{"formula": "Ag(111) [Fm-3m] on ZnSnSb2(110) [I-42d]", "xc": "ML-r²SCAN+rVV10", "remark": "this method failed a lab check", "work of separation [J/m2]": 1.27}
{"formula": "crystalline Ru3Rh/a-Al2O3, interfacial oxygen 7 nm⁻²", "xc": "ML-DFT (r2SCAN)", "remark": "a learned potential made the glass", "rigid work of separation [J/m2]": 1.28}
{"formula": "monolayer PdS2 on Ni(100)", "xc": "ML-r²SCAN+rVV10 with HSE06 band edges", "remark": "this method failed a lab check", "Ec − EF at the interface [eV]": 0.80}
{"formula": "LaRh2 on top of Si(001)", "xc": "ML-r²SCAN with HSE06 band edges", "remark": "this method failed a lab check", "Ec − EF at the interface [eV]": 0.50}
{"formula": "Ca2Na3O6Rh", "sg": "C2/m, monoclinic", "xc": "ML-DFT (r2SCAN)", "remark": "without LO-TO splitting", "highest-frequency Γ mode without LO–TO splitting [cm^-1]": 583}
{"formula": "ScTaO4", "sg": "I41/a", "xc": "ML-r²SCAN+U and HSE06", "static dielectric constant ε0": 37.7}
{"formula": "Fr2H3Na", "sg": "Cmcm, orthorhombic", "xc": "ML-r²SCAN+rVV10", "hole mass [m_0]": 1.52}
{"formula": "AlPt10Ti3Zr", "sg": "C2/m, monoclinic", "xc": "ML-DFT (r2SCAN)", "bare plasma frequency ωpl [eV]": 2.83}
{"formula": "CsY", "sg": "Pm-3m, cubic", "case": "(110) surface", "xc": "ML-DFT (r2SCAN)", "VBM depth below vacuum [eV]": 2.40}
{"formula": "CoLiO6SmW", "sg": "P21, monoclinic", "case": "T = 300 K", "xc": "ML-r²SCAN+U", "isotope-pure lattice thermal conductivity (LTC) [W/(m K)]": 3.9}
{"formula": "amorphous 24.2Sc2O3–44.7ZrO2–31.1SiO2 (mol%)", "xc": "ML-r²SCAN+rVV10", "remark": "a learned potential made the glass", "Young's modulus [GPa]": 117}
{"formula": "Al7MnNb7O32W", "sg": "Pm, monoclinic", "case": "(001) surface, from the bulk band edges", "xc": "ML-hybrid DFT (HSE06)", "VBM depth below vacuum [eV]": 6.89}
{"formula": "ML antimonene on a Ti(10-11) electrode", "xc": "ML-r²SCAN+rVV10 with HSE06 band edges", "remark": "this method failed a lab check", "Ec − EF at the interface [eV]": 1.03}
{"formula": "Cu3La2", "sg": "Cmce, orthorhombic", "xc": "ML-DFT (r2SCAN)", "remark": "without LO-TO splitting", "highest-frequency Γ mode without LO–TO splitting [cm^-1]": 182}
{"formula": "CuFeSc2O6", "sg": "Pmmn", "case": "at 300 K", "xc": "ML-r²SCAN+U", "isotope-pure lattice thermal conductivity (LTC) [W/(m K)]": 7.0}
{"formula": "amorphous 68ZrO2-17SiO2-15HfO2 (mol%)", "xc": "ML-DFT (r2SCAN)", "remark": "a learned potential made the glass", "ε(0)": 18.9}